tetragonal K2Lu2O10Zr3 (I4/mmm) by ML-r2SCAN meta-GGA -> estimated band gap 3.72 eV
Na2OF2 (C2/m), F and O on each other's sites, charge: 0 by ML-r2SCAN meta-GGA -> antisite pair formation energy (nearby sites) 2.48 eV
orthorhombic O7SrTi2Zn (Ama2) by ML-r2SCAN meta-GGA -> effective hole mass 2.67 mₑ
orthorhombic Ag4GaNbO6 (Pmn2_1) by ML-r2SCAN meta-GGA -> estimated band gap 0.81 eV
2L-CoCl2 by ML-r²SCAN+rVV10 (remark: this method failed a lab check) -> interlayer separation energy 0.207 J m⁻²
hexagonal Cs5O8TeV2Y (P6_3/mmc) by ML-HSE06 hybrid DFT -> estimated band gap 2.65 eV
Ca3PtRhAu (P4/mmm) by ML-r2SCAN meta-GGA -> bulk elastic modulus 70 GPa
interface between iridium(001) and disilicon dinitride oxide (110) (sinoite structure) by ML-r²SCAN+rVV10 with HSE06 band edges -> Schottky barrier Φn 4.44 eV